Neural-network predictions for possibly hypothetical materials.

tetragonal Rb5Na2Ag8V5O20 (space group No. 82) by ML-DFT-HSE06 -> estimated band gap 2.98 eV
Ba2In3Au3S4 (space group P-6m2) by ML-DFT-HSE06 -> estimated band gap 0.00 eV
FrBiSe2 (space group Amm2) by ML-DFT-HSE06 -> estimated band gap 1.62 eV
rhombohedral Cd2Al2S5 (space group No. 160) by ML-DD-r2SCANH with spin-orbit coupling -> estimated band gap 2.40 eV
monoclinic NaPaCdGaBr10 (space group No. 11) by ML-DFT-HSE06 -> estimated band gap 2.84 eV
monoclinic Dy2NiTcO6 (space group No. 14) by ML-DFT-HSE06 (remark: 4f levels left out) -> estimated band gap 3.02 eV
rhombohedral RbNaSr2Cl6 (space group No. 146) by ML-DFT-HSE06 -> estimated band gap 6.55 eV
Rb2HfAs2S6 (space group P-3) by ML-DD-r2SCANH with spin-orbit coupling -> estimated band gap 3.16 eV